Estimates only: a machine-learned model predicted what each named method would give, and no value below is a calculation or measurement. Some random noise has been added.

The table lists the ML-predicted r2SCAN+rVV10 relaxed work of separation for the interface between W(110) and Co2Si-type Ni2Si(210) containing a sheet density of 2.4e14 B atoms per cm² (remark: this method has passed no lab check, and failed one on pairs that react) as 4.7 J/m².
The ML-predicted r2SCAN+rVV10 prediction for the relaxed work of separation (impurity left on the energetically preferred surface) of NiAl(110) bonded to molybdenum disilicide-type MoSi2(001) with 4.9e14 N atoms per square centimetre in between (remark: this method has passed no lab check, and failed one on pairs that react) is about 2.8 J/m2.
Note that the ML-predicted r2SCAN+rVV10 film-substrate work of separation (including relaxation, with the impurity remaining on the surface where it is more stable) for the Al(111)/rock salt-type HfC(110) interface after the addition of S at 3.3 atoms per nm² (remark: this method has passed no lab check, and failed one on pairs that react) is 2.82 J/m².
Entry for the Pb(111)/B-ended aluminium diboride-type TaB2(0001) junction incorporating N at 5.4 atoms per nm² (remark: this method has passed no lab check, and failed one on pairs that react): ML-predicted r2SCAN+rVV10 impurity-modified work of separation = 1.26 J/m2.
